Estimates from a network trained on simulations for real and hypothetical materials (not simulated directly).

With ML-r²SCAN+rVV10, we obtain for the KSmS₂(101̄4)/Na₃OCl(110) interface (remark: this method failed a lab check) a work of separation W_sep of 0.73 J/m^2. Calculations on Fm-3m CdF2(111) on R-3 CaSnO3(0001) with ML-r²SCAN+rVV10 (remark: this method failed a lab check) yield a work of separation W_sep of 0.60 J/m^2.